Estimates for ideal, clean interfaces

Calculations on YMg(110) with a Co2MnSn(111) overlayer with surrogate r2SCAN+rVV10 yield a work of separation W_sep of 3.5 J m⁻².

Calculations on InAs(100) with a SrSe(100) overlayer with surrogate r2SCAN+rVV10 yield a work of separation W_sep of 0.7 J m⁻².

With surrogate r2SCAN+rVV10, we obtain for Na2O(111) with a VB2(10-11) overlayer (remark: this method failed a lab check: work of separation) a work of separation W_sep of 0.6 J m⁻².

With surrogate r2SCAN+rVV10, we obtain for MoC(11-20) with an Al(100) overlayer a work of separation W_sep of 3.6 J m⁻².